Machine-learning estimates for possibly hypothetical materials (not first-principles results):

formula; functional; remark; electron barrier [eV]
film of Ga0.8Nd0.2O1.5 on gallium nitride; ML-r²SCAN with hybrid band edges; "a learned potential made the glass; this method failed a lab check; 4f levels left out"; 0.71
film of Sn0.9Al0.1O1.95 on single-layer molybdenum disulfide; ML-r²SCAN with hybrid band edges; "a learned potential made the glass; this method failed a lab check"; -1.33
film of Nb0.7Hf0.3O2.35 on gallium arsenide; ML-r²SCAN with hybrid band edges; "a learned potential made the glass; this method failed a lab check"; 0.78
film of Hf0.7Ta0.3O2.15 on single-layer molybdenum ditelluride; ML-r²SCAN with hybrid band edges; "a learned potential made the glass; this method failed a lab check"; 1.24
film of tantalum pentoxide on single-layer tungsten disulfide; ML-r²SCAN with hybrid band edges; "a learned potential made the glass; this method failed a lab check"; 0.65
film of Tb0.9Si0.1O1.55 on gallium nitride; ML-r²SCAN with hybrid band edges; "a learned potential made the glass; this method failed a lab check; 4f levels left out"; 1.63
film of Zr0.8Tb0.2O1.63N0.18 on InGaAs2; ML-r²SCAN with hybrid band edges; "a learned potential made the glass; this method failed a lab check; 4f levels left out"; 2.21
film of Ba2Nd2O5 on single-layer molybdenum disulfide; ML-r²SCAN with hybrid band edges; "a learned potential made the glass; this method failed a lab check; 4f levels left out"; 3.16
amorphous Al0.9Ba0.1O1.45 on SiGe; ML-r²SCAN with hybrid band edges; "a learned potential made the glass; this method failed a lab check"; 2.15
film of La0.6Al0.4O1.5 on gallium nitride; ML-r²SCAN with hybrid band edges; "a learned potential made the glass; this method failed a lab check"; 1.99
film of Y0.8Nb0.2O1.7 on 4H-SiC; ML-r²SCAN with hybrid band edges; "a learned potential made the glass; this method failed a lab check"; -0.17
film of Hf0.7Y0.3O1.85 on single-layer molybdenum diselenide; ML-r²SCAN with hybrid band edges; "a learned potential made the glass; this method failed a lab check"; 2.33
film of Ca2Ga2O5 on single-layer molybdenum diselenide; ML-r²SCAN with hybrid band edges; "a learned potential made the glass; this method failed a lab check"; 1.87
film of Si0.6Tm0.4O1.1N0.47 on 4H-SiC; ML-r²SCAN with hybrid band edges; "a learned potential made the glass; this method failed a lab check; 4f levels left out"; 1.50
film of La0.5Ti0.5O1.07P0.46 on single-layer molybdenum disulfide; ML-r²SCAN with hybrid band edges; "a learned potential made the glass; this method failed a lab check"; 2.09
film of Sc2Hf2O7 on gallium nitride; ML-r²SCAN with hybrid band edges; "a learned potential made the glass; this method failed a lab check"; 1.80